Machine-learning estimates, not calculations

We ran ML-predicted r2SCAN+rVV10 on a TaNi$_{2}$(112)/MgO(100) junction (remark: this method failed a lab check: work of separation) and found that its work of interfacial separation is 1.26 J m-2.
When Pnma TcP3(100) on C2/m MnPS3(001) is calculated with ML-predicted r2SCAN+rVV10, the work of interfacial separation is 0.33 J m-2.
When a TiO$_{2}$(112) (I4$_{1}$/amd)/K$_{2}$Se$_{3}$(010) junction is calculated with ML-predicted r2SCAN+rVV10, the work of interfacial separation is 0.51 J m-2.
We ran ML-predicted r2SCAN+rVV10 on a Sn(110)/Cu$_{3}$Ge(100) junction and found that its work of interfacial separation is 1.67 J m-2.
We ran ML-predicted r2SCAN+rVV10 on P63/mmc Ho(0001) on P6/mmm YCu5(10-10) and found that its work of interfacial separation is 3.2 J m-2.
We ran ML-predicted r2SCAN+rVV10 on I4/mmm TiGa3(112) on Fm-3m Pb(111) and found that its work of interfacial separation is 1.37 J m-2.
When a Hf$_{2}$Ge(101)/Cu$_{2}$SnS$_{3}$(010) junction is calculated with ML-predicted r2SCAN+rVV10 (remark: this method failed a lab check: work of separation), the work of interfacial separation is 2.59 J m-2.
We ran ML-predicted r2SCAN+rVV10 on an IrGe(011)/CoF$_{2}$(101) junction (remark: this method failed a lab check: work of separation) and found that its work of interfacial separation is 0.81 J m-2.
We ran ML-predicted r2SCAN+rVV10 on an Ir$_{2}$P(110)/Pb$_{2}$ZrTiO$_{6}$(110) [perovskite (100)] junction (remark: this method failed a lab check: work of separation) and found that its work of interfacial separation is 1.53 J m-2.
We ran ML-predicted r2SCAN+rVV10 on a SnNb$_{2}$O$_{6}$(001)/MnF$_{2}$(101) junction and found that its work of interfacial separation is 1.04 J m-2.
When a Pt$_{3}$Si(11$\bar{1}$)/Fe$_{3}$C(110) junction is calculated with ML-predicted r2SCAN+rVV10, the work of interfacial separation is 3.68 J m-2.
When a Ti$_{6}$Ge$_{5}$(010)/Gd$_{2}$BiO$_{2}$(001) junction is calculated with ML-predicted r2SCAN+rVV10, the work of interfacial separation is 2.33 J m-2.
We ran ML-predicted r2SCAN+rVV10 on a NiB(010)/PdCu$_{3}$(100) junction and found that its work of interfacial separation is 3.15 J m-2.
We ran ML-predicted r2SCAN+rVV10 on a Nb(100)/Li(100) junction and found that its work of interfacial separation is 1.65 J m-2.
We ran ML-predicted r2SCAN+rVV10 on a Nb$_{5}$N$_{6}$(0001)/GaSb(111)A junction (remark: this method failed a lab check: work of separation) and found that its work of interfacial separation is 1.86 J m-2.
When a TaSe$_{3}$(001)/Mo$_{3}$Ga(110) junction is calculated with ML-predicted r2SCAN+rVV10, the work of interfacial separation is 2.55 J m-2.